Neural-network predictions (not simulated directly):

Calculations on a film of crystalline vanadium nitride on hafnium oxide with ML-DFT-r2SCAN (remark: a learned potential made the glass; this method failed a lab check) yield an effective work function of 4.07 eV.
With ML-DFT-r2SCAN, we obtain for a film of PtZn on alumina (remark: a learned potential made the glass; this method failed a lab check) an effective work function of 4.33 eV.
Calculations on a film of AlV on hafnium oxide, interfacial oxygen 7 nm⁻² with ML-DFT-r2SCAN (remark: a learned potential made the glass; this method failed a lab check) yield an effective work function of 3.75 eV.
Calculations on Be3Ti on amorphous SiO2 with ML-DFT-r2SCAN (remark: a learned potential made the glass; this method failed a lab check) yield an effective work function of 3.85 eV.